Crystal	Symmetry	Case	Theory	Remark	Result
MoAg₄O₅	C2/c	neutral V_O center, at the O-rich extreme	ML-r²SCAN	-	formation energy 2.48 eV
interface between ScAg and InGaAs₂(001)	-	-	ML-r²SCAN with HSE06 band edges	this method failed a lab check	electron barrier -0.33 eV
Zr2SiS	P63/mmc	(10-12) surface	ML-r²SCAN	-	work function 3.28 eV
Ba₀.₅Sr₀.₅Zr₀.₂₅Hf₀.₇₅O₃/BaZrO₃ heterostructure, (001) orientation, at the in-plane lattice constant of BaSnO₃	-	-	an ML model of a dielectric-dependent hybrid + SOC	this method failed a lab check	hole barrier from the first layer into the second -0.07 eV
W₂Mg₂CdSr₃O₁₂	P1	-	ML-r²SCAN+U	-	bulk modulus 146 GPa
U₃O₇Se	Pm	-	ML-r²SCAN+U	-	predicted band gap 0.89 eV
a-SiO₂ with a W₃Lu metal gate	-	-	ML-r²SCAN	a learned potential made the glass; this method failed a lab check	effective work function 3.56 eV
CuAu(001) [P4/mmm]/Ca₂GeO₄(010) [Pnma]	-	-	ML-r²SCAN+rVV10 with HSE06 band edges	this method failed a lab check	electron barrier 1.11 eV
Al₂HgSiSb₄	I4̄2m	calculated at 300 K	ML-r²SCAN	-	isotopically pure lattice thermal conductivity 5.3 W/(m K)
Bi(0001)/Ru-terminated RuSi(111) stack	-	-	ML-r²SCAN+rVV10	this method failed a lab check	work of separation 1.28 J/m²
Ni2TiSi	P42/n	(310) surface	ML-r²SCAN	-	surface energy 2.21 J/m2
Ge₂As₂Te₅(0001) [P3̄m1] with a NaErS₂(101̄4) [R3̄m] overlayer	-	-	ML-r²SCAN+rVV10 with HSE06 band edges	4f levels left out	valence offset (film less substrate) -0.98 eV
InMg₂PN₄	Pmn2₁	(012) surface plane, from the bulk band edges	ML-r²SCAN	-	ionization energy 4.73 eV
(Y,U)Ox-inserted amorphous SiO₂/HfO₂ (inserted cations: 75% Y, 25% U)	-	-	ML-r²SCAN	a learned potential made the glass; this method failed a lab check; the HfO2 is largely crystalline	threshold shift -0.282 V
SnTi₂PbO₆	Amm2	calculated at 300 K	ML-r²SCAN+U	-	isotopically pure lattice thermal conductivity 4.5 W/(m K)
MgY₃La₂	P1̄	-	ML-r²SCAN	-	plasma frequency 1.87 eV